Every entry in this file is a machine-learned estimate of what the listed functional would return, not a calculated or measured result. Some random noise has been added.

[estimated HSE06] The association energy (energy released on pairing) for neutral pair from neutral constituents for a defect pair of W at an interstitial site and W at an interstitial site in wurtzite BeO is 1.25 eV.
The estimated HSE06 data give the E_b for neutral defects (energy cost of separating the pair) for a defect pair of a H-for-O substitution and a Bi-for-O substitution in α-quartz germanium dioxide as 0.81 eV.
In the case of Al on Ge's site next to Nb on Ge's site in alpha-quartz GeO2 (P3121), the binding energy (positive if they attract) (between neutral defects) from estimated HSE06 is 4.7 eV.
Here the Eb (positive means attraction) for neutral pair from neutral constituents for Sb on O's site next to interstitial Mo in wurtzite ZnO (P63mc) is given by estimated HSE06 as 2.5 eV.
Result for the Ni(Cd)–Ru(i) complex in CdTe, estimated HSE06 level, binding energy (positive if they attract) (between neutral defects): 1.3 eV.
Turning to a S–Pt defect pair (S_O–Ptᵢ) in InGaZnO₄ (P2/m, an ordered alloy), the estimated HSE06 binding energy (positive if they attract) (between neutral defects) amounts to -0.01 eV.
